1. amorphous Ga0.07Si0.11Te0.63Se0.19: ML-r2SCAN+D3 (remark: a learned potential made the glass) E_form -0.08 eV/atom